an ML model of a dielectric-dependent hybrid + SOC gives KTaO3/SrZrO3 on Sr0.5Pb0.5TiO3(001) (remark: this method failed a lab check) a hole barrier from the first layer into the second of 0.2 eV.
ML-DFT (r2SCAN) gives a (210) slab of NiK₂Si₄ (space group #115) a surface energy of 0.3 J/m².